ML-r²SCAN+rVV10 gives tetragonal CuAl₂(110) with an orthorhombic MoO₃(100) overlayer (remark: this method failed a lab check) a work of separation of 2.36 J m-2.
ML-r²SCAN+rVV10 gives cubic RuGe(110) with an orthorhombic WP₂(111) overlayer (remark: this method failed a lab check) a work of separation of 2.90 J m-2.
ML-r²SCAN+rVV10 gives rhombohedral GaF₃(01-12) with a cubic TaIr₃(110) overlayer (remark: this method failed a lab check) a work of separation of 1.32 J m-2.
ML-r²SCAN+rVV10 predicts that trigonal La₂O₂S(0001) with a cubic Rb₂PtCl₆(110) overlayer (remark: this method failed a lab check) has a work of separation of 0.30 J m-2.
ML-r²SCAN+rVV10 predicts that hexagonal ZnO(10-10) with a tetragonal RuIn₃(101) overlayer (remark: this method failed a lab check) has a work of separation of 1.48 J m-2.
ML-r²SCAN+rVV10 predicts that monoclinic LaTaO₄(100) with an orthorhombic HfSi(210) overlayer (remark: this method failed a lab check) has a work of separation of 1.30 J m-2.
ML-r²SCAN+rVV10 predicts that Pm-3m YbIn(100) on Pa-3 PdSb2(100) (remark: this method failed a lab check) has a work of separation of 2.17 J m-2.
ML-r²SCAN+rVV10 predicts that tetragonal CuInS₂(101) with a monoclinic HfO₂(10-1) overlayer, coincidence cell 2 (remark: this method failed a lab check) has a work of separation of 1.01 J m-2.
ML-r²SCAN+rVV10 gives W(111) (Im-3m) with a cubic ThP(100) overlayer, coincidence cell 3 (remark: this method failed a lab check) a work of separation of 3.12 J m-2.
ML-r²SCAN+rVV10 predicts that orthorhombic AlTaO₄(010) with a tetragonal MnPd(101) overlayer (remark: this method failed a lab check) has a work of separation of 1.21 J m-2.
ML-r²SCAN+rVV10 predicts that orthorhombic Bi₂SiO₅(100) with a cubic GaP(110) overlayer (remark: this method failed a lab check) has a work of separation of 1.41 J m-2.
ML-r²SCAN+rVV10 predicts that orthorhombic BaTiO₃(010) with a tetragonal Bi₂O₂Te(103) overlayer (remark: this method failed a lab check) has a work of separation of 1.01 J m-2.
ML-r²SCAN+rVV10 predicts that hexagonal MoTe₂(0001) with an orthorhombic Mo₂C(101) overlayer (remark: this method failed a lab check) has a work of separation of 1.48 J m-2.
ML-r²SCAN+rVV10 gives rhombohedral SrCN₂(01-12) with a tetragonal Dy₂O₂Te(103) overlayer (remark: this method failed a lab check) a work of separation of 0.88 J m-2.
ML-r²SCAN+rVV10 predicts that orthorhombic BiVO₄(001) with a trigonal GeO₂(10-10) overlayer (remark: this method failed a lab check) has a work of separation of 1.96 J m-2.
ML-r²SCAN+rVV10 predicts that Fm-3m Cs2PbCl6(110) on Fm-3m ScS(100) (remark: this method failed a lab check) has a work of separation of 1.87 J m-2.
ML-r²SCAN+rVV10 gives I4/mmm TiGa3(112) on P4/nmm ZrSiSe(001) (remark: this method failed a lab check) a work of separation of 0.85 J m-2.
ML-r²SCAN+rVV10 gives P63/mmc PtSn(10-10) on I-42d CuGaS2(101), fit 2 (remark: this method failed a lab check) a work of separation of 0.97 J m-2.
ML-r²SCAN+rVV10 gives cubic MgO(100) with a rhombohedral LiCoO₂(10-14) overlayer (remark: this method failed a lab check) a work of separation of 2.29 J m-2.
ML-r²SCAN+rVV10 gives P63/mmc Be(0001) on P63/mmc MnTe(0001) (remark: this method failed a lab check) a work of separation of 0.75 J m-2.
ML-r²SCAN+rVV10 gives Fm-3m CdO(100) on F-43m CdSe(100) (remark: this method failed a lab check) a work of separation of 0.76 J m-2.
ML-r²SCAN+rVV10 predicts that hexagonal Ti₂AlC(0001) with a cubic LaTe(100) overlayer (remark: this method failed a lab check) has a work of separation of 2.09 J m-2.
ML-r²SCAN+rVV10 predicts that monoclinic Sb₂AsS₂(20-1) with a cubic GaSb(100) overlayer (remark: this method failed a lab check) has a work of separation of 0.48 J m-2.
ML-r²SCAN+rVV10 predicts that orthorhombic Ag₂SO₄(001) with a hexagonal CdS(11-20) overlayer (remark: this method failed a lab check) has a work of separation of 0.71 J m-2.